Estimated by a model fitted to DFT

La(001) on a BaF₂(111) (fluorite type) substrate / ML-r2SCAN+rVV10 (remark: this method failed a lab check: a work of adhesion's change between two substrates) / work of interfacial separation per unit area: 0.76 J m⁻²
ZrB₁₂(111) [Fm3̄m]/Cu₃Al(100) [Pmmn] / ML-r2SCAN+rVV10 / interface separation energy: 3.87 J m⁻²
Al3Sc(111) on Mo-ended SrMoO3(001) (cubic perovskite structure) / ML-r2SCAN+rVV10 (remark: this method has passed no lab check, and failed one on pairs that react) / work of interfacial separation per unit area: 2.23 J m⁻²
Fm-3m ErAs(100) on I4/mcm TiSb2(110) / ML-r2SCAN+rVV10 / interface separation energy: 1.07 J m⁻²